These calculated values have been blurred a little, so none is exact

A complex of Sc substituting for Hf and a Ti atom occupying a Hf site in Hf0.5Zr0.5O2 in hafnia's polar orthorhombic form, with Hf and Zr in alternate (001) planes was studied in approximate HSE06, where its -2/-3 level below the conduction band minimum equals 0.82 eV.

Within approximate HSE06, a single B vacancy paired with substitutional C on the N site at nearest-neighbour distance in cubic BN (remark: C_N–v_B can rearrange into a lower defect) is found to have a E_C − ε(0/-1) of 3.4 eV.